Formula; Symmetry; Case; Method; Remark; Result
TiFeIrAl; P6₃mc, hexagonal; (101̄0) surface; ML-r2SCAN+rVV10; -; workfunction 4.37 eV
V₄Cu₉AgSe₅S₉; R3m, rhombohedral; substitutional Mo on the vanadium site (Mo_{V}); ML-r2SCAN+rVV10 with HSE06 band edges; further charges may be stable; transition level ε(0/+1) measured from the VBM 1.09 eV
monolayer WSi2N4 on NiSi2(111); -; -; ML-r2SCAN+rVV10; -; W_ad (unrelaxed) 0.32 J m-2
Y₂UPuS₈; Pmmm, orthorhombic; -; ML-r2SCAN; -; m_h* 0.83 m₀
P-3m1 SrMg2Sb2(10-11) on F-43m BN(110); -; -; ML-r2SCAN+rVV10; this method failed a lab check; ideal work of separation (W_sep) 0.46 J m-2
SnGe₂Si; I4̄2d, tetragonal; Ge self-interstitial (Geᵢ); ML-r2SCAN with HSE06 band edges; further charges may be stable; transition level ε(0/+1) measured from the VBM 0.38 eV
PrNdMgZn₂NF₉; P1̄, triclinic; (100) surface; ML-r2SCAN; -; surface energy γ 0.61 J m-2
monolayer InSe on Ru(10-11); -; -; ML-r2SCAN+rVV10; -; W_ad (unrelaxed) 3.56 J m-2
Tl₂Ga₂Te₃; C2/m, monoclinic; -; ML-r2SCAN; -; formation enthalpy -0.38 eV atom⁻¹
BaCd₂N₂; P6₃/mmc, hexagonal; (112̄1) surface; ML-r2SCAN; -; E_vac − E_VBM 3.05 eV
β-Al₀.₇₅In₀.₅Ga₀.₇₅O₃/β-(AlₓGa₁₋ₓ)₂O₃ (x = 0.375) heterojunction (substrate: β-Al₁.₂₅In₀.₂₅Ga₀.₅O₃(2̄01)); -; -; an ML model of a dielectric-dependent hybrid with spin–orbit coupling; this method failed a lab check; conduction band offset (β-Al₀.₇₅Ga₁.₂₅O₃ relative to β-Al₀.₇₅In₀.₅Ga₀.₇₅O₃) 0.44 eV
Y₂Pd₉Cu; P4/mmm, tetragonal; -; ML-r2SCAN; -; plasma frequency 3.64 eV